Ag₂NiF₄ (P2₁/c); ML-r²SCAN (remark: without LO-TO splitting); top zone-centre optical mode: 460 cm^-1
Ce₇MnC₆N₂ (Pm3̄); ML-r²SCAN; G: 61 GPa
La₃Ni (Pnma), (011)-oriented surface; ML-r²SCAN; γ_surf: 0.82 J/m^2
SrIn2GeO6 (P-31m); ML-G0W0 with spin-orbit coupling; estimated E_gap: 4.62 eV